Machine-learning estimates, not calculations

Formula & Symmetry & Case & Method & Result \\
\hline
HfO2 & Pca21 & complex of tungsten on the hafnium site and a lithium interstitial & ML-estimated HSE06 & binding energy (positive if they attract) (between neutral defects) 1.25 eV \\
hafnon, HfSiO4 & - & nearest-neighbour configuration of one S atom in place of a host O atom and the H interstitial & ML-HSE06 & binding energy of the pair in charge state -1 0.38 eV \\
germanium & - & N on Ge's site next to interstitial C & ML-estimated HSE06 & complex binding energy, N_Ge(+1) + C_i(0) → N_Ge–C_i(+1) 2.54 eV \\
diamond cubic Si & Fd-3m & Nb at a Si site paired with a H atom at an interstitial site & surrogate HSE06 & binding energy (positive if they attract) (between neutral defects) 1.73 eV \\
corundum (Al2O3) & - & nearest-neighbor pair of a Li atom at an interstitial site and B at an Al site & estimated HSE06 & pair binding energy (B_Al(0) + Li_i(+1) → B_Al–Li_i(+1)) 0.58 eV \\
4H-SiC & - & Zn substituting for C beside B replacing a C atom & surrogate HSE06 & binding energy (attraction positive) for B_C(-1) + Zn_C(+1) → B_C–Zn_C(0) 1.14 eV \\
α-quartz SiO2 & - & H_i-Li_i pair & ML-HSE06 & binding energy (positive if they attract) (H_i(+1) + Li_i(+1) → H_i–Li_i(+2)) -1.15 eV \\
w-AlN & - & Na on the Al site paired with a Zr atom occupying an Al site & ML-HSE06 & binding energy of the pair in charge state 0 0.81 eV \\
hexagonal La2O3 & - & extra, interstitial La atom next to an O_i interstitial & estimated HSE06 & binding energy for all-neutral constituents 5.72 eV \\
monoclinic ZrO2 & - & nearest-neighbor pair of a S_O substitution and C replacing a Zr atom & ML-estimated HSE06 & equilibrium binding energy at the host's own trapped hole's level 2.24 eV \\
bulk hexagonal BN & - & lanthanum substituting for boron paired with a vacant nitrogen site & surrogate HSE06 & energy gain upon La_B(0) + v_N(+1) → La_B–v_N(+1) 3.95 eV \\
beta-Ga2O3 & C2/m & single Fe atom replacing Ga with the P-on-Ga substitution as its nearest neighbour & ML-estimated HSE06 & pair binding energy at total charge -1 0.2 eV \\